{"compound": "c-BN (110)/hexagonal BeO (11-20) interface", "method": "ML-r²SCAN+rVV10 with HSE06 band edges", "VBM of BN relative to BeO [eV]": 1.7}